Predictions of a model fitted to DFT for materials that may not exist (not first-principles results).

When Sr2ZnSbN [No. 11] is calculated with ML-r2SCAN + SOC, the valence-band spin-splitting strength αv is 0.0000 eV Å.
We ran ML-r²SCAN on Na4NbN3 [Ibca] and found that its energy of the next conduction band above the lowest one is 0.75 eV.